Rough figures, taken from calculations and perturbed at random.

We consider Pt migration by the interstitial mechanism in HfZrO4 (Pc, ordered ferroelectric, charge 0), for which the approximate r²SCAN migration barrier (along [1 0 0]) is 1.64 eV.
The value we adopt for the approximate r2SCAN (VASP, unrelaxed, k points: 2) shift of the electron barrier of P substituting for Si in atomic layer 2 of the interface between amorphous Ti0.50Si0.50 and Si (site 2, coordinated by 1 Ti and 4 Si, sample 26) is -0.23 eV.
The segregation energy per defect for a (20-21) grain boundary in Ru with S in hole 1 and O for its roomy atom, according to approximate r2SCAN (Ansatz, on a learned potential's structure, mesh ang: 32), is -1.48 eV.
In the case of orthorhombic Sr3GeO (100)/tetragonal BaTe2 (112), the valence offset (film less substrate) from approximate r2SCAN+rVV10 with HSE06 band edges is 0.8 eV.
Note that the approximate r²SCAN unrelaxed work of separation for ZrO2 with a Rh3Ti metal gate (remark: a learned potential made the glass) is 2.32 J/m².
We consider the AlAs0.25P0.75/In0.0625Al0.9375P heterojunction (substrate: Al0.625Ga0.375P(001)), for which the approximate HSE06+SOC electron barrier from the first layer into the second is 0.3 eV.
At the approximate HSE06 level, the migration barrier (within the (1 0 0) plane) for the Cl–vacancy pair moving on the O sublattice in monoclinic O2Zr (+3 charge state) is about 2.03 eV.
